Rough figures, taken from calculations and perturbed at random

Q: What does approximate HSE06 give for the Mg_Hf-Li_i pair in baddeleyite-type HfO2 (remark: the host may rearrange around Mg_Hf–Li_i(+1))?
A: The CBM-referenced depth of ε(+1/-1) is 4.64 eV.

Task: estimate the approximate HSE06 result for Al on Si's site next to S on O's site in α-quartz SiO2 (remark: Al_Si–S_O(+3) may not be converged).
Answer: transition level below conduction band (+3/+2) 6.78 eV

Task: estimate the approximate HSE06 result for a nearest-neighbor pair of the Be vacancy and B replacing a Be atom in wurtzite BeO.
Answer: fixed-charge binding energy for B_Be(+1) + v_Be(-2) → B_Be–v_Be(-1) 1.49 eV

Q: What does approximate HSE06 give for interstitial H as a nearest neighbour of Sr on the La sublattice in rhombohedral LaAlO3?
A: The depth of the 0/-2 level below the CBM is 1.13 eV.

Q: What does approximate r2SCAN give for Sc_Zn with a neighbouring V_Zn [-1] in zinc-blende ZnS?
A: The energy barrier for diffusion (excluding formation) (in all three dimensions) is 1.51 eV.

Q: What does approximate HSE06 give for substitutional N on the O sublattice paired with N replacing an O atom in θ-Al2O3?
A: The neutral-state association energy is 2.06 eV.

Task: estimate the approximate HSE06 result for the N_O-Ga_i pair in β-Ga2O3 (C2/m).
Answer: E_B (neutral) 2.95 eV

Q: What does approximate r2SCAN give for interstitial Ar diffusion in ZrO2 (P21/c) (monoclinic, charge 0)?
A: The migration barrier (within the (1 0 0) plane) is 2.48 eV.

Task: estimate the approximate HSE06 result for boron in place of one silicon atom paired with a silicon vacancy in 4H-SiC (P63mc) (remark: B_Si–v_Si can rearrange into a lower defect; v_Si can rearrange into a lower defect).
Answer: binding energy when E_F lies at mid-gap 0.02 eV

Task: estimate the approximate r2SCAN result for interstitial P atoms [+1] in GaAs (F-43m) (zinc-blende).
Answer: rate-limiting migration barrier (in all three dimensions) 1.09 eV

Q: What does approximate HSE06 give for the Si_In-H_i pair in CuAu-I ordered InGaAs2 (P-4m2) (an ordered alloy)?
A: The binding energy (positive if they attract) (between neutral defects) is 0.23 eV.

Task: estimate the approximate r2SCAN result for Te(C) diffusing via V(C) [0] in C (Fd-3m) (diamond-cubic) (remark: r2SCAN's barrier changed by -0.51 eV from the smaller supercell to the larger, so it may not be converged in the cell's size).
Answer: kinetic barrier to long-range diffusion (in all three dimensions) 11.23 eV

Task: estimate the approximate HSE06 result for Si at a site normally held by In and S occupying one P site on neighbouring sites in zinc-blende InP.
Answer: association energy for S_P(+1) + Si_In(+1) + e⁻ → S_P–Si_In(+1) -0.42 eV

Q: What does approximate HSE06 give for Ga substituting for Ge adjacent to Si at a site normally held by Ge in tetragonal GeO2?
A: The energy lowering upon pairing, Ga_Ge(-1) + Si_Ge(0) → Ga_Ge–Si_Ge(-1) is 0.17 eV.

Q: What does approximate HSE06 give for the Ca_Ga-Li_Ga pair in wurtzite GaN (P63mc)?
A: The pair binding energy for a Fermi level at mid-gap is -0.55 eV.

Q: What does approximate HSE06 give for the +1 state of the Li interstitial in TiO2 (anatase)?
A: The migration barrier (in all three dimensions) is 0.94 eV.